Predictions of a model fitted to DFT for known or invented materials

1. Sr2GeO3(TeO3) (R3): ML-DFT-HSE06 estimated direct band gap with SOC 4.09 eV
2. CaGa2Sb (P4/mmm): ML-r2SCAN+rVV10 interband ε_2 at 2 eV 20.9
3. BiRhPdTe3 (P2_12_12_1): ML-r2SCAN+rVV10 V/N 24.5 A^3/atom
4. CaGa2 (Fm-3m): ML-DFT-r2SCAN reflectivity at 550 nm 64.3 %
5. Rh3Zn2Ga (P-3m1): ML-DFT-r2SCAN mean imaginary dielectric constant ε₂ due to interband transitions at wavelengths of 800 to 2500 nm 15.5
6. Co2Ge3Te3 (R-3), O atom occupying a Te lattice site: ML-r2SCAN with HSE06 band edges (remark: further charges may be stable) E_CBM - E(0/-1) 0.25 eV
7. CuRuF6 (R-3): ML-r2SCAN+U shifted to the HSE06 gap estimated onset–gap separation (E_onset − E_gap) 0.082 eV
8. Y4Rh2PdAl (R-3m): ML-DFT-r2SCAN CIELAB lightness L* 68.7
9. CaVSi2O7 (C2): ML-r2SCAN+U shifted to the HSE06 gap direct optical absorption onset E_onset at 1 μm⁻¹ 3.17 eV
10. NiZn3Ga (Cmcm): ML-DFT-r2SCAN g(E_F) 0.229 per eV per atom
11. Sc2CuGa3 (Pmm2): ML-DFT-r2SCAN interband ε_2 at 1.5 eV 20.8
12. Rb2SnF8 (C2/m): ML-DFT-r2SCAN Poisson's coefficient ν 0.344
13. Sc4Zn2RuGa (R-3m): ML-DFT-r2SCAN interband ε_2 at 0.5 eV 53
14. Ba4TaGe3 (Pmm2): ML-DFT-r2SCAN ρλ along the most favorable axis 38.4 ×10⁻¹⁶ Ω m²
15. Pt3Ag (Cmmm): ML-DFT-r2SCAN spin-orbit-corrected formation energy per atom -0.02 eV atom⁻¹
16. Sc2SnSb (Cmcm): ML-r2SCAN+rVV10 E 99 GPa